Estimates, from a fitted model

compound | ML-estimated band gap [eV]
DySnBO4: 3.50
Cs2ZnSn2.76Zr0.24Se8: 2.00
Na2VHO4: 3.57
AgBr0.94Cl0.06: 2.60
K2Sn3C3O9F2: 3.88
SrSnTe2: 0.70
B0.9Ga0.1P0.3Sb0.7: 1.45
PrAgV4O12: 1.97